ML-r2SCAN+U gives Mg2FeNdAl2O8 in Fmmm, orthorhombic (remark: 4f moments left out) a largest local moment of 3.9 μB.
ML-r2SCAN shifted to the HSE06 gap gives Pb3ZrF10 in Cmcm, orthorhombic an Abbe value of 43.2.
ML-HSE06, of the electrons alone, at long wavelengths predicts that C16H13NO6W in P-1, triclinic has an optical refractive index of 1.77.
ML-r2SCAN+rVV10 gives Ni(111) on AlN(10−10) (wurtzite structure) (remark: this method failed a lab check) a work of adhesion (capped at twice the metal surface energy) of 2.59 J/m2.
ML-HSE06, on the structure from r2SCAN+U, of the electrons alone, at long wavelengths gives NiCeO3 in R3c, rhombohedral an optical refractive index of 2.36.
ML-r2SCAN meta-GGA predicts that ScCa3Ga8 in R3m, rhombohedral has an imaginary part of the interband dielectric function at 0.75 eV of 47.0.
ML-r2SCAN meta-GGA gives Mn7Ga3Se13 in C2/m, monoclinic a small-sphere absorption in water over the 400–700 nm range of 8.29 μm²/μm³.
ML-r2SCAN meta-GGA gives La8PdAu4 in R-3m, rhombohedral an elastic stiffness constant C13 of 31 GPa.